According to ML-r2SCAN, the (0001) face of Ru4Pd3 [P63/m] has a specific surface energy of 1.63 J/m^2.

At the ML-r2SCAN level, the (112) face of CoScRh4Ga2 [P4/mmm] shows a specific surface energy of 1.86 J/m^2.

According to ML-r2SCAN, the (120) face of CoGaO3 [Pmc21] has a specific surface energy of 1.72 J/m^2.

At the ML-r2SCAN level, the (100) surface of Cs2SbH6 [Fm-3m] shows a specific surface energy of 0.08 J/m^2.

At the ML-r2SCAN+rVV10 level, the (101) face of InGaAs2 [I-42d] shows a specific surface energy of 0.94 J/m^2.

At the ML-r2SCAN level, the (111) face of GaSi3GeAs3 [P4/mmm] shows a specific surface energy of 0.73 J/m^2.

According to ML-r2SCAN, the (0001) face of Gd3ScO6 [R-3] has a specific surface energy of 1.39 J/m^2.

According to ML-r2SCAN, the (001) surface of NbVS5 [P21/m] has a specific surface energy of 0.11 J/m^2.